Estimated by a model fitted to DFT

Calculations on a Na_C substitution next to a Pd atom occupying a C site in 4H-SiC with ML-predicted HSE06 yield a pair binding energy for a Fermi level at the valence band's top of 0.13 eV.
Calculations on Ca replacing a Hf atom next to La replacing a Hf atom in polar orthorhombic HfO2 with surrogate HSE06 yield a pair binding energy at total charge 0 of 0.65 eV.
With estimated HSE06, we obtain for the Se-on-O substitution directly beside a single Cd atom replacing Al in α-Al2O3 (remark: shallow levels aren't counted) an energy of the +1/0 transition above the valence band top of 1.91 eV.
With ML-estimated HSE06, we obtain for an extra F atom between lattice sites and interstitial Fe on neighbouring sites in wurtzite GaN (remark: shallow levels aren't counted) a +2/+1 level relative to the VBM of 0.48 eV.